Machine-learning estimates, not calculations

formula & method & remark & work per unit area to separate the interface into two free surfaces [J/m^2] \\
\hline
cubic neodymium monoselenide (100)/orthorhombic indium(I) iodide (010) & ML-r2SCAN+rVV10 & this method failed a lab check: work of separation & 0.75 \\
Pu2C3-type yttrium sesquicarbide (110)/tetragonal zinc tin phosphide (110) & ML-r2SCAN+rVV10 & this method failed a lab check: work of separation & 2.3 \\
hexagonal YGa$_2$(10-11)/trigonal tantalum hemicarbide (0001) & ML-r2SCAN+rVV10 & - & 3.62 \\
monoclinic gallium oxide (100)/monoclinic lead sesquioxide (10-1) & ML-r2SCAN+rVV10 & - & 0.71 \\
hexagonal Pt$_2$Ge(10-10)/cubic iron disulfide (100) & ML-r2SCAN+rVV10 & this method failed a lab check: work of separation & 1.59 \\
trigonal tellurium(10-10)/cubic potassium chloride (110) & ML-r2SCAN+rVV10 & - & 0.25 \\
tetragonal potassium tetrachloropalladate(II) (100)/monoclinic lanthanum niobate (22-1) & ML-r2SCAN+rVV10 & - & 0.41 \\
body-centered cubic tungsten(110)/cubic magnesium sulfide (100) & ML-r2SCAN+rVV10 & this method failed a lab check: work of separation & 1.33 \\
cubic lanthanum antimonide (100)/hexagonal zirconium(0001) & ML-r2SCAN+rVV10 & - & 1.98 \\
orthorhombic Pd$_3$Te$_2$(110)/antifluorite diiridium phosphide (111) & ML-r2SCAN+rVV10 & - & 2.61 \\
cubic calcium(100)/orthorhombic iridium monosilicide (011) & ML-r2SCAN+rVV10 & - & 2.55 \\
Fm-3m Pt(100) on Ibam SiSe2(100) & ML-r2SCAN+rVV10 & this method failed a lab check: work of separation & 1.91 \\